Estimates for ideal, clean interfaces

crystal, theory, remark, work of separation per unit area [J m-2]
F-43m BP(110) on F-43m AlSb(110), ML-r²SCAN+rVV10, -, 1.49
trigonal Ti2O(01-11) grown on monoclinic TaAs2(20-1), ML-r²SCAN+rVV10, -, 3.13
hexagonal AuSn(0001) grown on orthorhombic MgTi2O5(110), ML-r²SCAN+rVV10, this method failed a lab check: work of separation, 0.46
hexagonal WC(10-10) grown on tetragonal CuAu(101), ML-r²SCAN+rVV10, -, 2.91